{"compound": "K2HgSe2", "space_group": "No. 139", "system": "(112) surface plane", "method": "ML-DFT (r2SCAN)", "ionization potential [eV]": 4.43}